{"formula": "Ti7Mn2As2PbO16", "sg": "Pmma", "xc": "ML-r2SCAN+U", "bulk over shear modulus": 2.07}
{"formula": "LaMgZrGa", "sg": "#160", "xc": "ML-r2SCAN meta-GGA", "bulk over shear modulus": 1.97}